amorphous Si47Y34Mg19 oxide was studied in an ML model of a learned potential, where its volumetric mass density equals 3.55 g cm⁻³.
Within an ML model of a learned potential, non-crystalline As18Ge10Sb8Se64 is found to have a volumetric mass density of 4.32 g cm⁻³.